Surrogate-model predictions

| formula | method | remark | result |
|---|---|---|---|
| P63/mmc TiSe(10-10) on I-42d CuBSe2(101) | estimated r2SCAN+rVV10 | this method failed a lab check: work of separation | work of separation (WoS) 0.51 J/m2 |
| HgIn (011̄2) (R3̄m)/Pt₃Ge (101) (I4/mcm) interface | estimated r2SCAN+rVV10 | - | work of separation (WoS) 2.25 J/m2 |
| Nb (110) on top of GaPO₄ (011̄2) | estimated r2SCAN+rVV10 | this method failed a lab check: a work of adhesion's change between two substrates | interfacial cleavage energy 2.27 J/m2 |
| TiO (001) (C2/m)/ZrO₂ (110) (Fm3̄m) interface | estimated r2SCAN+rVV10 | this method failed a lab check: work of separation | work of separation (WoS) 2.6 J/m2 |
| Nb (100) (Im3̄m)/InGaO₃ (101̄2) (P6₃/mmc) interface | estimated r2SCAN+rVV10 | this method failed a lab check: work of separation | work of separation (WoS) 3.4 J/m2 |
| CuSe₂ (010) (Pnnm)/ScS (100) (Fm3̄m) interface | estimated r2SCAN+rVV10 | - | work of separation (WoS) 1.22 J/m2 |
| Pbcn CaB2O4(001) on Pnma AlO2H(100) | estimated r2SCAN+rVV10 | - | work of separation (WoS) 0.64 J/m2 |
| Zr₉S₂ (001) (I4₁/amd)/InBi (001) (P4/nmm) interface | estimated r2SCAN+rVV10 | - | work of separation (WoS) 2.5 J/m2 |
| Nb₂Se₃ (101̄) (P2₁/m)/HfS₃ (001) (P2₁/m) interface | estimated r2SCAN+rVV10 | this method failed a lab check: work of separation | work of separation (WoS) 0.31 J/m2 |
| YPtSb (110) (F4̄3m)/RbLaS₂ (101̄4) (R3̄m) interface | estimated r2SCAN+rVV10 | - | work of separation (WoS) 0.79 J/m2 |
| Ti (101̄0) (P6₃/mmc)/TaS₂ (0001) (P6₃/mmc) interface | estimated r2SCAN+rVV10 | - | work of separation (WoS) 3.27 J/m2 |
| Ti₂InN (0001) (P6₃/mmc)/LaZn (100) (Pm3̄m) interface | estimated r2SCAN+rVV10 | - | work of separation (WoS) 3.35 J/m2 |